{"formula": "monoclinic SiTcIr2", "sg": "C2/m", "case": "(001) facet", "xc": "ML-r2SCAN meta-GGA", "work function Φ [eV]": 5.0}
{"formula": "orthorhombic Ti18Bi10P5Rh12", "sg": "Cmmm", "xc": "ML-r2SCAN+rVV10", "mean linear CTE at 300 K [10⁻⁶/K]": 9}
{"formula": "K2SiMoO6", "sg": "P21/m", "xc": "ML-r2SCAN0", "predicted VBM–CBM gap [eV]": 5.9}
{"formula": "Na(110) on ZnO(11−20) (wurtzite structure)", "xc": "ML-r2SCAN+rVV10 with HSE06 band edges", "n-type SBH [eV]": -0.4}
{"formula": "amorphous 87HfO2–13Lu2O3 (mol%)", "xc": "ML-r2SCAN with HSE06's shift", "remark": "a learned potential made the glass; this method failed a lab check", "predicted optical band gap (Tauc) [eV]": 5.5}
{"formula": "tetragonal Li2ZnSiTe4", "sg": "I-4", "xc": "ML-r2SCAN and r2SCAN+rVV10", "static dielectric constant κ": 8}
{"formula": "amorphous Sb41In20Te39", "xc": "ML-r2SCAN+rVV10", "remark": "a learned potential made the glass", "mass density ρm [g/cm³]": 6.1}
{"formula": "Fm-3m BaTe(100) on Cmcm Sr3Sn2O7(100)", "xc": "ML-r2SCAN+rVV10 with HSE06 band edges", "Ev(BaTe) - Ev(Sr3Sn2O7) [eV]": 2.1}
{"formula": "orthorhombic Li8Sb2Se", "sg": "Immm", "case": "vacancy-mediated Sb self-diffusion, ion charge: 1, path: the easiest", "xc": "ML-r2SCAN on a learned potential's paths", "migration barrier Em [eV]": 1.5}
{"formula": "monoclinic Hf11Mg3S20", "sg": "P21/c", "xc": "ML-HSE06 hybrid DFT", "predicted VBM–CBM gap [eV]": 0.0}
{"formula": "monoclinic CdH10C14N6", "sg": "P2/c", "xc": "ML-HSE06 hybrid DFT", "predicted VBM–CBM gap [eV]": 3.9}
{"formula": "orthorhombic LuPdGa", "sg": "Pnma", "xc": "ML-r2SCAN+rVV10", "heat of formation [eV per atom]": -0.9}
{"formula": "Sn3S", "sg": "R-3m", "case": "(0001) surface", "xc": "ML-r2SCAN+rVV10", "specific surface energy [J/m^2]": 0.4}
{"formula": "tetragonal Sr4As2O", "sg": "I4/mmm", "case": "(001) facet", "xc": "ML-RPBE", "ΔE_N (RPBE) [eV]": 1.4}
{"formula": "tetragonal LaTaO3", "sg": "I4/mcm", "case": "neutral V_O, under oxygen-rich conditions", "xc": "ML-r2SCAN meta-GGA", "energy of formation [eV]": 6.1}
{"formula": "monoclinic Fe2SBr2", "sg": "C2/m", "case": "(31-1) facet", "xc": "ML-r2SCAN+D4", "ionization potential [eV]": 5.1}
{"formula": "R-3m PtCoO2(0001) on F-43m GaAs(111)B", "xc": "ML-r2SCAN+rVV10", "remark": "this method failed a lab check", "ideal work of separation [J/m^2]": 3.9}
{"formula": "triclinic Ce2HfS2Br16Cl2", "sg": "P-1", "xc": "ML-HSE06 hybrid DFT", "predicted VBM–CBM gap [eV]": 2.3}
{"formula": "interface between Pt3Fe and HfO2", "xc": "ML-r2SCAN meta-GGA", "remark": "a learned potential made the glass", "unrelaxed work of separation [J/m^2]": 1.7}
{"formula": "triclinic Ba2V2O7", "sg": "P-1", "case": "Ge_V", "xc": "an ML model of the study of a defect (r2SCAN, against HSE06's band edges)", "remark": "further charges may be stable", "defect formation energy for a midgap Fermi level, minimized over the allowed atomic chemical potentials [eV]": 1.0}
{"formula": "I41/amd Mg2NF(001) on Fm-3m Na2O(110)", "xc": "ML-r2SCAN+rVV10 with HSE06 band edges", "Ev(Mg2NF) - Ev(Na2O) [eV]": 1.1}
{"formula": "amorphous 64SiO2–36TiO2 (mol%)", "xc": "ML-r2SCAN+rVV10", "remark": "a learned potential made the glass", "elastic modulus (E) [GPa]": 65}
{"formula": "tetragonal SrWO4", "sg": "I41/a", "case": "neutral V_W, under tungsten-rich conditions", "xc": "ML-r2SCAN meta-GGA", "energy of formation [eV]": 13.4}
{"formula": "interface of InGaAs (In content 62.5%) with In0.5625Al0.1875Ga0.25P (substrate: InP(110))", "xc": "ML-HSE06 + spin-orbit coupling", "remark": "this method failed a lab check", "Ec(In0.5625Al0.1875Ga0.25P) - Ec(In0.625Ga0.375As) [eV]": 0.5}
{"formula": "monoclinic Cs4Hf3O7(O2)", "sg": "P21/m", "xc": "ML-HSE06 hybrid DFT", "predicted VBM–CBM gap [eV]": 5.0}
{"formula": "VTe2–WS2 monolayer interface", "xc": "ML-r2SCAN+rVV10 with HSE06 band edges", "remark": "this method failed a lab check", "n-type SBH [eV]": 1.1}
{"formula": "triclinic MoS4O5F20", "sg": "P-1", "xc": "ML-r2SCAN+rVV10", "predicted VBM–CBM gap [eV]": 3.1}
{"formula": "tetragonal Co3Rh5", "sg": "P4/nmm", "xc": "ML-r2SCAN meta-GGA", "G-modulus [GPa]": 116}
{"formula": "SbON", "sg": "P21/c", "xc": "ML-r2SCAN meta-GGA", "G-modulus [GPa]": 21}
{"formula": "YCu", "sg": "Cmcm", "case": "(150) surface", "xc": "ML-r2SCAN meta-GGA", "specific surface energy [J/m^2]": 1.2}
{"formula": "Pnma PbBr2(101)/Pbca HfO2(011) stack", "xc": "ML-r2SCAN+rVV10", "remark": "this method failed a lab check", "ideal work of separation [J/m^2]": 0.8}
{"formula": "In2SnO5", "sg": "Cmcm", "case": "N on O's site", "xc": "ML-HSE06 hybrid DFT", "remark": "further charges may be stable", "E(+/0) - E_VBM [eV]": 0.8}